ML-r²SCAN with spin–orbit coupling predicts that Sb14H10BrMnN2O3S (space group P-1, No. 2) has a valence-band spin-splitting coefficient α of 0.0000 eV Å.
ML-r²SCAN with HSE06 band edges predicts that V_Ac in Ac2Al4BP7 (space group P2_1/c, No. 14) (remark: further charges may be stable) has a (0/-1) acceptor level below the conduction band of 1.06 eV.
ML-r²SCAN+rVV10 gives C2H6MnO6P2 (space group P-1, No. 2) a Debye temperature of 489 K.
ML-DFT-r2SCAN gives Pd2Sn5Al5 (space group C2/m) an interband part of Im ε(ω) at a photon energy of 1.25 eV of 52.9.
ML-DFT-r2SCAN predicts that Ti7Nb2Sn2Rh3 (space group P212121) has a ρ of 7.62 g/cm^3.
ML-DFT-r2SCAN gives the francium strontium osmium fluoride Fr2Sr2OsF11 (space group P2_1, No. 4) a c-axis hole mass m_h,c of 34 m₀.
ML-DFT-r2SCAN predicts that Zr3Tc2Pd intermetallic (space group P4/mmm, No. 123) has a resistivity × MFP, worst axis of 18.9 ×10⁻¹⁶ Ω m².
ML-DFT-r2SCAN predicts that GdAuAg2 (space group Cmcm) has a modulus of the electron spin polarization P(E_F) of 0.5 %.